Estimated by a model fitted to DFT

Q: What does ML-r2SCAN+rVV10 give for Fm-3m Fe3Al(110) on Pm-3m YAg(110)?
A: The work of separation is 2.7 J/m².

Task: estimate the ML-r2SCAN+rVV10 result for the full-Heusler Co2FeSi (111)/face-centered cubic Pd (110) interface.
Answer: work of separation 4.5 J/m²

Task: estimate the ML-r2SCAN+rVV10 result for the cubic LaCd (100)/cubic Laves phase LuIr2 (111) interface.
Answer: work of separation 3.7 J/m²

Task: estimate the ML-r2SCAN+rVV10 result for Pm-3m Pd3Sn(111) on P4/nmm BiOI(001) (remark: this method failed a lab check: work of separation).
Answer: work of separation 0.5 J/m²

Task: estimate the ML-r2SCAN+rVV10 result for the tetragonal Nb4O5 (201)/cubic V3Sb (111) interface.
Answer: work of separation 3.1 J/m²

Q: What does ML-r2SCAN+rVV10 give for the 413 MAX phase AlTi4N3 (0001)/tetragonal Zr2Ni (101) interface?
A: The work of separation is 3.8 J/m².

Task: estimate the ML-r2SCAN+rVV10 result for P-62m Pd2Si(10-10) on Fm-3m Pt(110).
Answer: work of separation 4 J/m²

Q: What does ML-r2SCAN+rVV10 give for the TaN (10-11) (P-6m2)/high-temperature BaGeO3 (001) interface (remark: this method failed a lab check: work of separation)?
A: The work of separation is 1.5 J/m².

Task: estimate the ML-r2SCAN+rVV10 result for the hexagonal Hf (0001)/trigonal HfS2 (0001) interface (remark: this method failed a lab check: work of separation).
Answer: work of separation 1.9 J/m²

Task: estimate the ML-r2SCAN+rVV10 result for Fd-3m YIr2(111) on P42/mnm RuO2(101).
Answer: work of separation 4 J/m²

Q: What does ML-r2SCAN+rVV10 give for Ir(001) on YOF(0001) (rhombohedral oxyfluoride structure) (remark: this method failed a lab check: a work of adhesion's change between two substrates)?
A: The work of separation is 0.6 J/m².

Task: estimate the ML-r2SCAN+rVV10 result for Ni(111) on Sr-ended SrHfO3(101) (orthorhombic perovskite structure) (remark: this method failed a lab check: a work of adhesion's change between two substrates).
Answer: work of separation 1.4 J/m²

Task: estimate the ML-r2SCAN+rVV10 result for AgMg (110)/LaInO3 (001) (remark: this method failed a lab check: a work of adhesion's change between two substrates).
Answer: work of separation 1.8 J/m²

Task: estimate the ML-r2SCAN+rVV10 result for the antifluorite K2S (110)/brownmillerite Ca2Al2O5 (010) interface.
Answer: work of separation 1.2 J/m²

Q: What does ML-r2SCAN+rVV10 give for the tetragonal FeNi (001)/cubic Rb2Se (110) interface (remark: this method failed a lab check: work of separation)?
A: The work of separation is 0.8 J/m².

Task: estimate the ML-r2SCAN+rVV10 result for P4/mmm MnPt(001) on P-43m Cu3NbSe4(100) (remark: this method failed a lab check: work of separation).
Answer: work of separation 1.6 J/m²

Task: estimate the ML-r2SCAN+rVV10 result for the NaCl-type KH (100)/4H-CdBr2 (0001) [4H polytype] interface.
Answer: work of separation 0.2 J/m²

Task: estimate the ML-r2SCAN+rVV10 result for the tetragonal TaAs (103)/rhombohedral BiAlO3 (11-20) interface (remark: this method failed a lab check: work of separation).
Answer: work of separation 1.3 J/m²

Q: What does ML-r2SCAN+rVV10 give for the tetragonal Ta3B2 (100)/cubic LuMg (110) interface?
A: The work of separation is 3.5 J/m².

Q: What does ML-r2SCAN+rVV10 give for the tetragonal Nb3Si2 (110)/cubic KZnF3 (110) interface (remark: this method failed a lab check: work of separation)?
A: The work of separation is 1.7 J/m².

Task: estimate the ML-r2SCAN+rVV10 result for Fd-3m Fe3O4(100) on P63/mmc NiAs(10-10).
Answer: work of separation 1.3 J/m²

Q: What does ML-r2SCAN+rVV10 give for the cubic NiAl (110)/rhombohedral AlF3 (11-20) interface (remark: this method failed a lab check: work of separation)?
A: The work of separation is 0.6 J/m².

Q: What does ML-r2SCAN+rVV10 give for the cubic LaSn3 (110)/trirutile MgSb2O6 (001) interface (remark: this method failed a lab check: work of separation)?
A: The work of separation is 3.1 J/m².

Q: What does ML-r2SCAN+rVV10 give for Im-3m Na(110) on R-3m Al4C3(0001) (remark: this method failed a lab check: work of separation)?
A: The work of separation is 0.6 J/m².